Estimated by a model fitted to DFT

| formula | functional | remark | result |
|---|---|---|---|
| nickel (111)/B-terminated scandium diboride (11−21) interface | ML-r2SCAN+rVV10 | this method has passed no lab check, and failed one on pairs that react | interfacial cleavage energy 5 J m-2 |
| hafnium carbide (100) grown on dinickel silicide (001) | ML-r2SCAN+rVV10 | - | work of separation (WoS) 2.9 J m-2 |
| niobium-germanium (111) grown on Ti3Se4 (10-10) | ML-r2SCAN+rVV10 | - | work of separation (WoS) 2.1 J m-2 |
| vanadium aluminum carbide (0001) grown on trititanium aluminide (0001) | ML-r2SCAN+rVV10 | - | work of separation (WoS) 5.3 J m-2 |